Machine-learning estimates (not simulated directly).

At the ML-PBEsol with spin–orbit coupling level, Ba8Sn8RuRh7 (P-62m) shows an electrical resistivity at 300 K of 120 μΩ-cm.